Properties predicted by machine learning for possibly hypothetical materials (not first-principles results)

Fr2AgBF6 (space group Fm-3m, cubic) by ML-DFT (r2SCAN) -> conduction-band effective mass 0.52 m₀
SrGaAlTe2Se2 (space group R-3m, rhombohedral) by ML-hybrid DFT (HSE06) -> electronic part of the relative permittivity (εel) 5.84